Neural-network predictions for materials that may not exist.

1. Pnma CaZrO3(100) on Pnma Sr3SiO(010), fit 4: ML-r2SCAN+rVV10 interface dipole (ID) 0.53 eV
2. tetragonal AlGaAs2(100) [zincblende (110)] grown on tetragonal Cu2ZnGeTe4(001): ML-r2SCAN+rVV10 interface dipole (ID) -0.21 eV
3. P-3m1 La2O2S(01-11) on P4/n SrBr2(100): ML-r2SCAN+rVV10 interface dipole (ID) -0.92 eV
4. monoclinic NbSe3(001) grown on cubic SiGe(110): ML-r2SCAN+rVV10 interface dipole (ID) 0.39 eV
5. hexagonal BN(0001) grown on tetragonal BaSrTi2O6(100) [perovskite (110)]: ML-r2SCAN+rVV10 interface dipole (ID) 0.18 eV
6. cubic IrP3(110) grown on trigonal BaMg2Bi2(10-11): ML-r2SCAN+rVV10 interface dipole (ID) 1.11 eV
7. cubic ZnSe(110) grown on tetragonal BaS3(100), lattice match 2: ML-r2SCAN+rVV10 interface dipole (ID) 0.46 eV
8. cubic BaSe(100) grown on hexagonal CdS(0001)A: ML-r2SCAN+rVV10 interface dipole (ID) -1.11 eV
9. cubic Ag(111) grown on cubic Gd2O3(110): ML-r2SCAN+rVV10 interface dipole (ID) 1.66 eV
10. tetragonal InBi(001) grown on cubic CaF2(111), lattice match 3: ML-r2SCAN+rVV10 interface dipole (ID) 0.18 eV
11. Fm-3m Cu(100) on Fm-3m ZrO2(111): ML-r2SCAN+rVV10 interface dipole (ID) 0.55 eV
12. R-3c IrF3(10-14) on P4/nmm CaHBr(001): ML-r2SCAN+rVV10 interface dipole (ID) 1.99 eV
13. tetragonal KN3(112) grown on rhombohedral LaAlO3(01-12): ML-r2SCAN+rVV10 interface dipole (ID) -0.20 eV
14. rhombohedral Ga2O3(10-11) grown on cubic Ca3SnO(110), lattice match 2: ML-r2SCAN+rVV10 interface dipole (ID) 2.28 eV
15. orthorhombic InVO4(010) grown on hexagonal CdSe(10-10), lattice match 3: ML-r2SCAN+rVV10 interface dipole (ID) 1.06 eV
16. orthorhombic MgSiN2(100) grown on cubic InP(100), lattice match 2: ML-r2SCAN+rVV10 interface dipole (ID) -0.54 eV